Surrogate-model predictions

* Cs6AlGa2Sb3P2 [P63/mmc], Sb and Cs on each other's sites, charge: 0: ML-r2SCAN meta-GGA antisite pair formation energy (nearby sites) 2.39 eV